In Ba4ZrP4 the ML-estimated minimum direct gap is 1.88 eV at room temperature.
The ML-estimated direct bandgap of PGdCuS3 equals 1.8 eV.
Furthermore, CdLiSb exhibits an ML-estimated direct gap of 1.70 eV.